Estimated by a model fitted to DFT

We ran ML-estimated r²SCAN+rVV10 on BaAg₅(101̄0) on an Os(101̄0) substrate and found that its work of separation is 2.6 J/m².

We ran ML-estimated r²SCAN+rVV10 on Sb(0001) on a Ni₃N(101̄1) substrate and found that its work of separation is 2.6 J/m².